NbO(AsO₄) (P2₁2₁2₁, No. 19), Nb antisite on the As site by ML-DD-RSH-CAM (remark: further charges may be stable) -> (0/+) CTL above the VBM 2.3 eV
SrU2O4 (Pbcm), Cl on O's site by ML-HSE (remark: further charges may be stable) -> (0/+) CTL above the VBM 0.9 eV
C₃₂H₂₈F₆N₈O₄Zn (P-1, No. 2), F-site S by ML-DD-RSH-CAM (remark: further charges may be stable) -> (0/+) CTL above the VBM 2.7 eV
Ba₃Er₆Mg₈Te₂Se₁₈ (Pnma, No. 62), Ba antisite on the Er site by ML-DD-RSH-CAM (remark: further charges may be stable; 4f levels left out) -> (0/+) CTL above the VBM 0.0 eV
CdAlSbTe (R3m, No. 160), Al-site Au by ML-r2SCAN+rVV10 with HSE06 band edges (remark: further charges may be stable) -> (0/+) CTL above the VBM 0.1 eV
AgCd2FeSe4 (P-3m1), Cd on Ag's site by ML-HSE (remark: further charges may be stable) -> (0/+) CTL above the VBM 0.8 eV
TbAs₃Te₆ (P2₁/m, No. 11), As-site O by ML-HSE (remark: further charges may be stable; 4f levels left out) -> (0/+) CTL above the VBM 0.2 eV
indium gallium zinc oxide (ZnInGaO₄) (Cmcm, No. 63), O-site F by ML-r2SCAN with HSE06 band edges (remark: further charges may be stable) -> (0/+) CTL above the VBM 2.7 eV
KLi3EuH13IrOs (F-43m), H vacancy by ML-DD-RSH-CAM (remark: further charges may be stable) -> (0/+) CTL above the VBM 2.0 eV
germanium dioxide (GeO₂) (Pbcn, No. 60), Ge-site Sb by ML-r2SCAN with HSE06 band edges (remark: further charges may be stable) -> (0/+) CTL above the VBM 4.0 eV
Sr₂Sb₃ (P2₁/c, No. 14), Sb antisite on the Sr site by ML-HSE (remark: further charges may be stable) -> (0/+) CTL above the VBM 0.5 eV
SrZnPF (P4/nmm, No. 129), P antisite on the F site by ML-HSE (remark: further charges may be stable) -> (0/+) CTL above the VBM 0.6 eV
Sr₂CaP₂ (Ibam, No. 72), P-site S by ML-HSE (remark: further charges may be stable) -> (0/+) CTL above the VBM 1.7 eV
gamma-boron, Li at an interstitial site by ML-r2SCAN with HSE06 band edges (remark: further charges may be stable) -> (0/+) CTL above the VBM 2.2 eV
TiP3N6 (C2/c), N vacancy by ML-DD-RSH-CAM (remark: further charges may be stable) -> (0/+) CTL above the VBM 1.9 eV
Cd₂(WO₄)(OH)₂ (C2/c, No. 15), O interstitial by ML-DD-RSH-CAM (remark: further charges may be stable) -> (0/+) CTL above the VBM 2.4 eV
Zn₃TeSe₂ (Cc, No. 9), Zn-site Pt by ML-r2SCAN+rVV10 with HSE06 band edges (remark: further charges may be stable) -> (0/+) CTL above the VBM 0.4 eV
SrAu₂O₄ (I4₁/a, No. 88), O-site F by ML-r2SCAN with HSE06 band edges (remark: further charges may be stable) -> (0/+) CTL above the VBM 1.9 eV
YIn₁₅O₂₄ (Ia-3, No. 206), O-site F by ML-r2SCAN with HSE06 band edges (remark: further charges may be stable) -> (0/+) CTL above the VBM 2.7 eV
Ba₆Zr₂ScGa₃O₁₆ (P312, No. 149), Ba interstitial by ML-HSE (remark: further charges may be stable) -> (0/+) CTL above the VBM 4.5 eV
La₃Y₂Ga₃O₁₂ (Ia-3d, No. 230), La antisite on the Ga site by ML-DD-RSH-CAM (remark: further charges may be stable) -> (0/+) CTL above the VBM 1.7 eV
ordered Mg₀.₅Zn₀.₅Te (Cm, No. 8), Te interstitial by ML-r2SCAN+rVV10 with HSE06 band edges (remark: further charges may be stable) -> (0/+) CTL above the VBM 0.4 eV
NaFeNbS₃ (P2₁/m, No. 11), Nb-site W by ML-r2SCAN+rVV10 with HSE06 band edges (remark: further charges may be stable) -> (0/+) CTL above the VBM 0.5 eV